Estimated by a model fitted to DFT

Compound & Functional & Remark & Interfacial work of separation [J m⁻²] \\
\hline
cubic niobium-tin (111)/tetragonal NbPd$_3$ (101) interface & ML-r2SCAN+rVV10 & - & 4.4 \\
P-6m2 MoC(11-20) on Im-3m Ta(100) & ML-r2SCAN+rVV10 & - & 4.89 \\
P21/m ZrTe3(001) on P-4m2 InGaAs2(001) [zincblende (100)] & ML-r2SCAN+rVV10 & this method failed a lab check: work of separation & 0.4 \\
Im-3m W(100) on P-3m1 AgScSe2(10-10) & ML-r2SCAN+rVV10 & this method failed a lab check: work of separation & 2.64 \\
Fm-3m Al(100) on I4/mcm Ta2Si(112) & ML-r2SCAN+rVV10 & - & 3.31 \\
cubic scandium trialuminide (110)/orthorhombic iron monoboride (001) interface & ML-r2SCAN+rVV10 & - & 3.04 \\
cubic barium zirconate (110)/tetragonal actinium oxychloride (001) interface & ML-r2SCAN+rVV10 & - & 1.1 \\
Pbcn W2C(010) on Pnma Ca2Si(001) & ML-r2SCAN+rVV10 & this method failed a lab check: work of separation & 2.6 \\
orthorhombic germanium selenide (001)/half-Heusler TaRuSb (110) interface & ML-r2SCAN+rVV10 & - & 1.66 \\
Li(110) on Ni2Si(210) (Co2Si structure) & ML-r2SCAN+rVV10 & this method has passed no lab check, and failed one on pairs that react & 2.35 \\
hexagonal samarium (0001)/cubic ZrMo$_2$ (111) interface & ML-r2SCAN+rVV10 & - & 3.67 \\
titanium disilicide (021) (Cmcm)/MgCu2-type ZrW$_2$ (110) interface & ML-r2SCAN+rVV10 & - & 4.67 \\
hexagonal close-packed osmium (0001)/trigonal silica (10$\bar{1}$0) interface & ML-r2SCAN+rVV10 & this method failed a lab check: work of separation & 2.82 \\
face-centered cubic aluminum (111)/hexagonal NdGa$_2$ (0001) interface & ML-r2SCAN+rVV10 & - & 2.32 \\
orthorhombic Pd$_7$Se$_4$ (010)/cubic TiW (110) [bcc (110)] interface & ML-r2SCAN+rVV10 & - & 3.92 \\
hexagonal molybdenum phosphide (10$\bar{1}$0)/hexagonal close-packed osmium (10$\bar{1}$0) interface & ML-r2SCAN+rVV10 & - & 4.12 \\
bcc cesium (100)/WC-type zirconium monotelluride (10$\bar{1}$0) interface & ML-r2SCAN+rVV10 & - & 0.84 \\
film of gallium (010) on La-terminated lanthanum oxyorthosilicate (010) (X1 oxyorthosilicate structure) & ML-r2SCAN+rVV10 & this method failed a lab check: a work of adhesion's change between two substrates & 0.97 \\
orthorhombic perovskite barium titanate (010)/cubic lithium bromide (100) interface & ML-r2SCAN+rVV10 & - & 0.63 \\
hexagonal rhenium (10$\bar{1}$0)/MAX-phase Ti$_2$GaN (0001) interface & ML-r2SCAN+rVV10 & - & 5.32 \\
hexagonal Y$_5$Ge$_3$ (10$\bar{1}$0)/hexagonal PtSn (10$\bar{1}$1) interface & ML-r2SCAN+rVV10 & - & 3.2 \\
Fm-3m InTe(110) on F-43m ZnTe(100) & ML-r2SCAN+rVV10 & this method failed a lab check: work of separation & 0.58 \\
cubic calcium (100)/orthorhombic vanadium monoboride (001) interface & ML-r2SCAN+rVV10 & - & 2.32 \\
Pm-3m CoAl(100) on Fm-3m NaCl(110) & ML-r2SCAN+rVV10 & this method failed a lab check: work of separation & 1.07 \\
face-centered cubic lead (100)/CsCl-type VTc (111) interface & ML-r2SCAN+rVV10 & - & 2.68 \\
hexagonal Nb$_5$N$_6$ (10$\bar{1}$0)/face-centered cubic gold (111) interface & ML-r2SCAN+rVV10 & - & 2.71 \\
monoclinic Ir$_4$Si$_5$ (001)/cubic YPd$_3$ (100) interface & ML-r2SCAN+rVV10 & - & 4.24 \\
monoclinic hafnium tritelluride (001)/antiferroelectric lead zirconate (001) interface & ML-r2SCAN+rVV10 & this method failed a lab check: work of separation & 0.54 \\
B2 LiTl (110)/silicon carbide (110) (F$\bar{4}$3m) interface & ML-r2SCAN+rVV10 & this method failed a lab check: work of separation & 1.74 \\
Immm Ti3B4(001) on P63/mcm Ti5Si3(10-11) & ML-r2SCAN+rVV10 & - & 3.71 \\
C2/m Ga2O3(100) on R-3m CuCrO2(1-102) & ML-r2SCAN+rVV10 & - & 1.95 \\
film of tungsten (110) on strontium orthotitanate (001) (K2NiF4 structure) & ML-r2SCAN+rVV10 & this method failed a lab check: a work of adhesion's change between two substrates & 1.44 \\